Surrogate-model predictions

According to ML-predicted HSE06, Be in place of one Zr atom paired with an extra, interstitial Fe atom in monoclinic ZrO2 has an association energy for Be_Zr(0) + Fe_i(+3) → Be_Zr–Fe_i(+3) of 1.63 eV. According to ML-HSE06, Ti on C's site next to interstitial N in 4H-SiC (P63mc) has a binding energy of the complex formed via Ti_C(+1) + N_i(+1) → Ti_C–N_i(+2) of 1.2 eV. At the surrogate HSE06 level, the Cu_Hf-O_i pair in ferroelectric orthorhombic HfO2 shows an equilibrium binding energy at mid-gap of 0.02 eV. According to ML-HSE06, the Be_Zr-V_O pair in Hf0.5Zr0.5O2 in hafnia's polar orthorhombic form, with Hf and Zr in alternate (001) planes has a binding energy (positive if they attract) (Be_Zr(-2) + v_O(-2) + e⁻ → Be_Zr–v_O(-5)) of -0.24 eV.